Estimates for ideal, clean interfaces

| Compound | Theory | Remark | Result |
|---|---|---|---|
| Fm-3m ZrB12(100) on I4/mmm Gd2BiO2(101) | ML-estimated r2SCAN+rVV10 | - | work of separation per unit area 2.2 J/m² |
| V2C(110) (ζ-Fe2N type)/Na(110) interface | ML-estimated r2SCAN+rVV10 | this method has passed no lab check, and failed one on pairs that react | interface separation energy 1.26 J/m² |
| Y2BiO2(001)/Ag3Sn(001) junction | ML-estimated r2SCAN+rVV10 | - | work of separation per unit area 2.26 J/m² |
| δ-NbN(100)/BP(100) junction | ML-estimated r2SCAN+rVV10 | this method failed a lab check: work of separation | work of separation per unit area 3.13 J/m² |
| PdCoO2(01-12)/SnF4(001) junction | ML-estimated r2SCAN+rVV10 | this method failed a lab check: work of separation | work of separation per unit area 0.53 J/m² |
| Zr5Te4(100)/PtSn2(111) junction | ML-estimated r2SCAN+rVV10 | - | work of separation per unit area 0.62 J/m² |
| Sn(110)/CdSnAs2(110) junction | ML-estimated r2SCAN+rVV10 | this method failed a lab check: work of separation | work of separation per unit area 0.92 J/m² |
| KErTe2(11-20)/Si(111) junction | ML-estimated r2SCAN+rVV10 | - | work of separation per unit area 1.27 J/m² |